Crystal & Space group & System & Functional & Remark & Result \\
\hline
UCuKTe₃ & Pma2 & - & ML-HSE06 & - & estimated bandgap energy 1.32 eV \\
Rb₂CsBO₃ & Pmmn & - & ML-r²SCAN & without LO-TO splitting & highest optical phonon frequency at Γ 1250 cm^-1 \\
a-Ge₀.₂₄Si₀.₅Se₀.₂₆ & - & - & ML-r2SCAN+rVV10 & a learned potential made the glass & modulus of elasticity in tension 68 GPa \\
SnS₂ monolayer in contact with TaN(100) & - & - & ML-r2SCAN+rVV10 with HSE06 band edges & this method failed a lab check & Schottky barrier height for electrons 0.34 eV \\
PdFe₃Si(201) surface & P2₁3 & - & ML-RPBE & - & energy of carbon adsorption with the revised Perdew–Burke–Ernzerhof (RPBE) functional 1.98 eV \\
HfGa₂MgN₄ & I4̄2m & antisite gallium on the magnesium sublattice (Ga_{Mg}) & ML-r2SCAN with HSE06 band edges & further charges may be stable & trap level E_t − E_v (+/0) 3.52 eV \\
Sc₂Pt contact to AlN(101̄0) & - & - & ML-r²SCAN & - & interface energy 1.04 J m-2 \\
AuCa & Pnma & - & ML-r²SCAN & - & ρ(300 K) 17.3 μΩ cm \\
a-Hf₀.₇₅Si₀.₂₅O₂ & - & - & ML-r2SCAN+rVV10 & a learned potential made the glass & mass density (ρ) 7.61 g/cm3 \\
Yb3Lu2Hf6ScC12 & Amm2 & - & ML-r²SCAN & - & Drude plasma energy ħΩ_p 2.40 eV \\
a-Ge₀.₂₅Si₀.₁₁As₀.₀₉Se₀.₅₅ & - & - & ML-r2SCAN+D3 & a learned potential made the glass & formation energy per atom -0.19 eV per atom \\
Ir5Pd6Sn & Immm & (211) surface & ML-r²SCAN & - & surface energy per unit area 1.82 J m-2 \\